Surrogate-model predictions for known or invented materials (not simulated directly).

Formula  Symmetry  Method  Largest shear thickness coupling k2 [%]
CsSe₄SnTm  #19  ML-r2SCAN+rVV10 and r2SCAN  0
AgAl₃As₂Se₂  #115  ML-DFT (r2SCAN)  0
RbZn4Sb3O12  R3  ML-DFT (r2SCAN)  2
F₆Mg₂Ni  #186  ML-DFT (r2SCAN)  0
AlIn₃Sb₄  #215  ML-r2SCAN+rVV10 and r2SCAN  0
Bi₄Ga₃LuO₁₂  #121  ML-PBEsol+U  19
Bi₂CrCuO₆  #146  ML-r2SCAN+U and HSE06  27
C₂SiSn  #122  ML-DFT (r2SCAN)  0
VMo3Se8  P-6m2  ML-PBEsol+U  0
AlGa₂Sb₃  #119  ML-r2SCAN+rVV10 and r2SCAN  1
Cd4Al6Te13  I-43m  ML-r2SCAN+rVV10 and r2SCAN  0
AgGeBO4  I-4  ML-DFT (r2SCAN)  2
GaIn₂Sb₃  #119  ML-r2SCAN+rVV10 and r2SCAN  0
BGeNaO₄  #82  ML-DFT (r2SCAN)  8
Cd₄SSe₂Te  #115  ML-r2SCAN+rVV10 and r2SCAN  2
BSe₃Tb  #33  ML-DFT (r2SCAN)  1
IrPSe  #198  ML-DFT (r2SCAN)  0
Ca₄GeTe₅  #79  ML-r2SCAN+rVV10 and r2SCAN  5
AgLa₂LiO₂S₂  #115  ML-DFT (r2SCAN)  2
Al₄PSb₃  #215  ML-r2SCAN+rVV10 and r2SCAN  0
O₈Pb₃Si  #154  ML-DFT (r2SCAN)  9
Ta2HgP7O23  R3  ML-r2SCAN and HSE06  2
Ca₂O₆ScW  #1  ML-r2SCAN+U and HSE06  4
Mg3Be3Cd2Te2O6  Pna21  ML-DFT (r2SCAN)  3
CaCu₂S₂Se₂Sn  #5  ML-r2SCAN+rVV10 and r2SCAN  12
AgAs₂Ga₃Se₂  #115  ML-DFT (r2SCAN)  0
RbCuMnS2  I-4m2  ML-r2SCAN and HSE06  1
AlMgO₃Rb  #198  ML-DFT (r2SCAN)  0
Sr2GeO4  P21  ML-r2SCAN and HSE06  1
Rb₂TiF₆ (rubidium hexafluorotitanate)  #186  ML-DFT (r2SCAN)  0
Ag₃SbSe₂Te₂  #9  ML-r2SCAN+rVV10 and r2SCAN  3
RbSc3Zn3CdSe10  P63  ML-r2SCAN+rVV10 and r2SCAN  1